Wherever a method is named below, the value is a machine-learned estimate of what it would give, not a calculation or measurement. Some random noise has been added.

When an overlayer of CuZn (110) on rhombohedral MoB2-type MoB₂ (011̄2) with 3.7e14 P atoms per square centimetre at the buried interface (remark: not checked against measurements) is treated with ML-estimated r²SCAN, the work of separation is 1.8 J/m².
With ML-estimated r2SCAN+rVV10, the relaxed film-substrate work of separation for V (110) on paratellurite-type TeO₂ (101) with C at 0.64 monolayer coverage trapped beneath the film (remark: this method failed a lab check: a work of adhesion's change between two substrates) is 1.08 J/m².
Within ML-estimated r2SCAN+rVV10, the interfacial work of separation (both surfaces relaxed, impurity retained by the one that binds it more strongly) for fluorite-type NiSi₂ (110) covered first with B at 0.44 monolayer coverage and then with Be (0001) (remark: this method has passed no lab check, and failed one on pairs that react) comes to 1.94 J/m².
The work of separation after relaxation that ML-estimated r2SCAN+rVV10 assigns to the Cr (110)/TaN (110) (rock salt type) interface with 2.4 atoms of H per square nanometre (remark: this method has passed no lab check, and failed one on pairs that react) is about 3.5 J/m².
Estimated work of adhesion (energy per area to part the interface into relaxed surfaces, leaving the impurity where the energy is lower) for the Ru (0001)/SiO₂ (101) (α-cristobalite type) stack with F impurities at 1.1e15 cm⁻² between the layers (remark: not checked against measurements) (ML-estimated r²SCAN): 0.1 J/m².
For the relaxed adhesion energy (work per area to split the interface, minimized over which surface keeps the impurity) for Bi (0001) deposited over Cr at 0.43 monolayer coverage on V-terminated aluminium diboride-type VB₂ (0001) (remark: this method has passed no lab check, and failed one on pairs that react), the ML-estimated r2SCAN+rVV10 value is 2.0 J/m².
For reference, the ML-estimated r2SCAN+rVV10 relaxed work of adhesion for the Pb (111)/CrB-type NbB (010) stack with O impurities at 3.2e14 cm⁻² between the layers (remark: this method has passed no lab check, and failed one on pairs that react) is 1.9 J/m².
Entry for TiSi₂ (111) (C54 type) coated with CuAu (101), with 8.9e14 atoms/cm² of Mg at the boundary (remark: this method has passed no lab check, and failed one on pairs that react): ML-estimated r2SCAN+rVV10 relaxed separation energy per unit area = 2.03 J/m².
For Ru (0001) bonded to γ-LiAlO2-type LiAlO₂ (100) with Si at 1/4 monolayer coverage in between (remark: this method failed a lab check: a work of adhesion's change between two substrates), the film-substrate work of separation (including relaxation, with the impurity remaining on the surface where it is more stable) expected from ML-estimated r2SCAN+rVV10 is 1.0 J/m².
The short answer is that the ML-estimated r2SCAN+rVV10 relaxed work of adhesion for RuAl (110) deposited over a sheet density of 1.0e15 B atoms per cm² on B-terminated aluminium diboride-type ZrB₂ (0001) (remark: this method has passed no lab check, and failed one on pairs that react) is 3.9 J/m².
For an interface holding 3.6e14 H atoms per square centimetre between Ni (001) and rutile-type RuO₂ (100) (remark: this method has passed no lab check, and failed one on pairs that react), we find the ML-estimated r2SCAN+rVV10 relaxed interfacial work of separation to be 2.98 J/m².
Our ML-estimated r2SCAN+rVV10 estimate of the interfacial work of separation (both surfaces relaxed, impurity retained by the one that binds it more strongly) for Cu (001)/Al-terminated 211 MAX-type V₂AlC (0001) with F impurities at 7.0e14 cm⁻² between film and substrate (remark: this method has passed no lab check, and failed one on pairs that react) is about 1.2 J/m².
For Pt (001) on HfO₂ (101) (tetragonal zirconia type) with H at an areal density of 2.2 nm^-2 where the two meet (remark: not checked against measurements), the ML-estimated r²SCAN work of separation (relaxed separated slabs minus the joined interface, per unit area, with the impurity on its preferred side) is 0.5 J/m².
In the ML-estimated r²SCAN description of the Au (001)/In₂O₃ (110) (bixbyite type) junction incorporating 11.0 H atoms per square nanometre (remark: not checked against measurements), the work of separation (relaxed separated slabs minus the joined interface, per unit area, with the impurity on its preferred side) is about 0.3 J/m².
This section concerns the Al (111)/rutile-type MgF₂ (110) stack with B at a coverage of 0.42 ML between the layers (remark: this method failed a lab check: a work of adhesion's change between two substrates), whose interfacial work of separation (both surfaces relaxed, impurity retained by the one that binds it more strongly) in ML-estimated r2SCAN+rVV10 is 0.6 J/m².
Q: What is the ML-estimated r²SCAN relaxed work of adhesion for a film of Al (111) on B-terminated aluminium diboride-type VB₂ (0001) with B at 3/4 monolayer coverage at the interface (remark: not checked against measurements)? A: 1.5 J/m².
